# Approximate values from a learned model for materials that may not exist (not simulated directly)

Zr2As2P3Au24 (No. 119) by ML-r²SCAN → interband imaginary permittivity ε″ at 1 eV 46
SnCoPd (No. 12) by ML-r²SCAN → interband imaginary permittivity ε″ at 1 eV 36
RhAlCa4 (No. 15) by ML-r²SCAN → interband imaginary permittivity ε″ at 1 eV 35
Hf2Pd4Pt9 (P63/mcm) by ML-r²SCAN → interband imaginary permittivity ε″ at 1 eV 53
Pd7InSb2P2 (I4/mmm) by ML-r²SCAN → interband imaginary permittivity ε″ at 1 eV 47
SnAg2Ca8 (No. 12) by ML-r²SCAN → interband imaginary permittivity ε″ at 1 eV 32
Pb2AgMg3 (No. 65) by ML-r²SCAN → interband imaginary permittivity ε″ at 1 eV 39
PdAs4 (No. 14) by ML-r²SCAN → interband imaginary permittivity ε″ at 1 eV 19
PdNiO2 (No. 166) by ML-r2SCAN+U → interband imaginary permittivity ε″ at 1 eV 10
ScMg4Au (Cmmm) by ML-r²SCAN → interband imaginary permittivity ε″ at 1 eV 43
W4Rh2Co3Ca2 (No. 69) by ML-r²SCAN → interband imaginary permittivity ε″ at 1 eV 38
Sn5AlCa (No. 12) by ML-r²SCAN → interband imaginary permittivity ε″ at 1 eV 55